Neural-network predictions (not simulated directly)

When a native Ge interstitial in Rb2Sn2Ge2O7 (P-3m1) is calculated with ML-HSE06 (remark: further charges may be stable), the (0/-1) level relative to the valence band maximum is 2.90 eV.
When Li on Zn's site in CdZnO2 (Pna21) is calculated with ML-DD-RSH-CAM (remark: further charges may be stable), the (0/-1) level relative to the valence band maximum is 1.03 eV.
When Ta on Mg's site in MgTaO3F (P-1) is calculated with ML-r2SCAN with HSE06 band edges (remark: further charges may be stable), the (0/-1) level relative to the valence band maximum is 5.34 eV.
When Te vacancy in CuBTe2 (Pna21) is calculated with ML-DD-RSH-CAM (remark: further charges may be stable), the (0/-1) level relative to the valence band maximum is 0.74 eV.
When Sb vacancy in YAl4SiSb4Te9 (P-1) is calculated with ML-r2SCAN+rVV10 with HSE06 band edges (remark: further charges may be stable), the (0/-1) level relative to the valence band maximum is 0.42 eV.
We ran ML-HSE06 on As at the Ge position in barium germanate (BaGeO3) (C2/c) (remark: further charges may be stable) and found that its (0/-1) level relative to the valence band maximum is 3.73 eV.
We ran ML-r2SCAN with HSE06 band edges on Fe at the Al position in scandium aluminum carbide (ScAl3C3) (P63/mmc) (remark: further charges may be stable) and found that its (0/-1) level relative to the valence band maximum is 0.49 eV.
When a S antisite on the B site in Al2SiAg3BS8 (P21) is calculated with ML-HSE06 (remark: further charges may be stable), the (0/-1) level relative to the valence band maximum is 1.07 eV.
We ran ML-r2SCAN with HSE06 band edges on Mg on Y's site in YAsO4 (I41/amd) (remark: further charges may be stable) and found that its (0/-1) level relative to the valence band maximum is 1.46 eV.
When S at the Cl position in Cd2AsCl2 (P21/c) is calculated with ML-HSE06 (remark: further charges may be stable), the (0/-1) level relative to the valence band maximum is 0.03 eV.
We ran ML-DD-RSH-CAM on Mg on Lu's site in Lu5GaS9 (P-1) (remark: further charges may be stable) and found that its (0/-1) level relative to the valence band maximum is 0.63 eV.
We ran ML-r2SCAN with HSE06 band edges on N at the O position in CaAs2O6 (P-31m) (remark: further charges may be stable) and found that its (0/-1) level relative to the valence band maximum is 3.20 eV.